# Machine-learning estimates for real and hypothetical materials (not calculations)

ML-r2SCANh run on Tm3Tl3In2Ga2O15 [P21] finished: static dielectric constant = 18.4
ML-DFT (r2SCAN) run on Sn5Ba6 [I4/mmm] finished: shear modulus G = 16.3 GPa
ML-DFT (r2SCAN) run on InSr4Ba [P4/mmm], (113) slab finished: workfunction = 2.61 eV
an ML model of a dielectric-dependent hybrid with spin–orbit coupling run on PbSnO3/LaYO3 heterojunction, coherently strained to (001)-oriented Sr0.5Pb0.5HfO3 (remark: this method failed a lab check) finished: band offset VBM(PbSnO3) − VBM(LaYO3) = 0.53 eV